Ag (001) in contact with GaPO4 (01−12) (berlinite structure) was studied in ML-r2SCAN+rVV10 with HSE06 band edges, where its electron barrier equals 2.44 eV.

amorphous Bi oxynitride with 49% N was studied in ML-r2SCAN with HSE06's shift (remark: a learned potential made the glass; this method failed a lab check), where its estimated Tauc gap equals 1.94 eV.